Approximate values: calculated results with some random noise added.

Evaluating the band offset CBM(top layer) − CBM(bottom layer) for a vertical PtTeS/Mo0.75W0.25S2 heterostructure of monolayers with approximate r2SCAN+rVV10 with HSE06 band edges gives about -1.61 eV.
We consider a vertical ZrSSe/SiH heterostructure of monolayers (remark: unreliable, as it has next to no gap), for which the approximate r2SCAN+rVV10 with HSE06 band edges band offset CBM(top layer) − CBM(bottom layer) is about -2.1 eV.
In this work, the band offset CBM(top layer) − CBM(bottom layer) for a vertical PtSSe/WSeTe heterostructure of monolayers at the approximate r2SCAN+rVV10 with HSE06 band edges level is -0.40 eV.
For a system consisting of a vertical HfSSe/CdI2 heterostructure of monolayers, the approximate r2SCAN+rVV10 with HSE06 band edges band offset CBM(top layer) − CBM(bottom layer) is about -0.9 eV.
Note on a vertical PtSSe/ZrS2 heterostructure of monolayers: band offset CBM(top layer) − CBM(bottom layer) with approximate r2SCAN+rVV10 with HSE06 band edges is 0.89 eV.
Entry for a vertical MoTeS/HfSeS heterostructure of monolayers: approximate r2SCAN+rVV10 with HSE06 band edges band offset CBM(top layer) − CBM(bottom layer) = 0.1 eV.
The predicted band offset CBM(top layer) − CBM(bottom layer) for PtSeTe on Mo0.5W0.5S2, using approximate r2SCAN+rVV10 with HSE06 band edges, is about 0.2 eV.
With the approximate r2SCAN+rVV10 with HSE06 band edges functional, the band offset CBM(top layer) − CBM(bottom layer) for a vertical phosphorene/CdI2 heterostructure of monolayers works out to about -0.78 eV.
Using approximate r2SCAN+rVV10 with HSE06 band edges, we find that the band offset CBM(top layer) − CBM(bottom layer) for a vertical MoSi2N4/PtTeS heterostructure of monolayers is about 1.6 eV.
For a vertical TiNBr/SnSe2 heterostructure of monolayers, the band offset CBM(top layer) − CBM(bottom layer) expected from approximate r2SCAN+rVV10 with HSE06 band edges is about -0.61 eV.
Using approximate r2SCAN+rVV10 with HSE06 band edges, we find that the band offset CBM(top layer) − CBM(bottom layer) for a vertical SrFI/GaS heterostructure of monolayers is about 2.02 eV.
The approximate r2SCAN+rVV10 with HSE06 band edges value of the band offset CBM(top layer) − CBM(bottom layer) for a vertical InSe/WSeS heterostructure of monolayers is about -0.43 eV.
At the approximate r2SCAN+rVV10 with HSE06 band edges level, the band offset CBM(top layer) − CBM(bottom layer) for a vertical CdBr2/WSi2N4 heterostructure of monolayers is -0.76 eV.
The approximate r2SCAN+rVV10 with HSE06 band edges number for the band offset CBM(top layer) − CBM(bottom layer) of a vertical Mo0.25W0.75Te2/PtTeSe heterostructure of monolayers is about 0.7 eV.
Approximate r2SCAN+rVV10 with HSE06 band edges band offset CBM(top layer) − CBM(bottom layer) for a vertical MoSSe/GaGeTe heterostructure of monolayers: 0.07 eV.
